Machine-learned estimates follow: all values approximate what the named method would give, and none is a calculation or measurement. Some random noise has been added.

The pair dissociation energy (energy needed to split the neutral pair into isolated neutral defects) for a defect pair in monolayer MoS2 with the V_S defect next to Co at a site normally held by Mo, according to ML-estimated HSE06, is 3.1 eV.
Using ML-estimated HSE06, we find that the pair dissociation energy (energy needed to split the neutral pair into isolated neutral defects) for one H atom in place of a host O atom as a nearest neighbour of Nb occupying one N site in orthorhombic Si2N2O is 0.30 eV.
With ML-estimated HSE06, the binding energy for a pair of adjacent defects in ZnS comprising an interstitial S atom and the Se-on-S substitution (remark: all defects neutral) is 0.31 eV.
According to ML-estimated HSE06, the complex binding energy (sum of the two neutral formation energies minus that of the neutral pair) for Bi substituting for Ga directly beside a single N interstitial in GaP (F-43m) equals 2.11 eV.
ML-estimated HSE06 | the nearest-neighbour pair of Se occupying one O site and the Pt_i defect in rutile TiO2 | binding energy (separated minus paired, all defects neutral) | 0.78 eV
Result for SiC (F-43m) containing Na on the Si sublattice and one Sb atom in place of a host C atom as nearest neighbours, ML-estimated HSE06 level, neutral-pair binding energy: 4.1 eV.
Result for a single Hf atom replacing Ti and the C-on-O substitution in adjacent positions in the anatase TiO2 lattice, ML-estimated HSE06 level, pair dissociation energy (energy needed to split the neutral pair into isolated neutral defects): -0.03 eV.
